Wherever a method is named below, the value is a machine-learned estimate of what it would give, not a calculation or measurement. Some random noise has been added.

When a single iron interstitial at the interface of Ag on Ge(001) (remark: an idealized interface) is treated with estimated r2SCAN, the segregation energy per atom (most stable interface position minus a position inside the semiconductor) is -1.4 eV.
Turning to one nitrogen atom in an interstitial position in the interfacial region of VPd3/SiGe(001) (remark: an idealized interface), the estimated r2SCAN interface segregation energy (referenced to the dopant inside the semiconductor, negative if the best interface site attracts it) amounts to -1.6 eV.
Property: interfacial segregation energy (energy at the preferred interface site, taking the semiconductor interior as zero); system: boron at a site normally held by Ge at the Ca5Si3 (relaxed from COD 1525743)/Ge(111) interface (remark: an idealized interface); estimated r2SCAN value: -0.2 eV.
Within the estimated r2SCAN approximation, the interface segregation energy for a substitutional indium atom at the junction of Pb (fcc) and Si(111) (remark: an idealized interface) takes the value -1.2 eV.
